Machine-learning estimates for materials that may not exist:

an ML model of the study of adsorption in HSE06+D4 (starting from r²SCAN's structures) run on CrTi4S8 (R-3m), (10-14) surface finished: adsorption energy of S by HSE06+D4 = -0.25 eV
ML-r²SCAN with HSE06's shift run on a-Si–As–Te–Se (24 at.% Si, 40 at.% As, 16 at.% Te and 20 at.% Se) (remark: a learned potential made the glass; this method failed a lab check) finished: predicted Tauc gap = 1.25 eV